A fitted model's guesses for real and hypothetical materials (not simulated directly).

ML-r2SCAN meta-GGA run on monoclinic InIrPdY [C2/m] finished: electron-phonon resistivity at 300 K = 20.0 micro-ohm cm
ML-r2SCAN, quasi-harmonic to first order run on Zr6Co7Al17 [Fm-3m] finished: r²SCAN orientation-averaged coefficient of linear thermal expansion at 300 K = 8.9 ×10⁻⁶ K⁻¹